Recall: the ML-estimated enthalpy of formation from the elements of NbH4Al(SO4)2 is -1.66 eV atom⁻¹.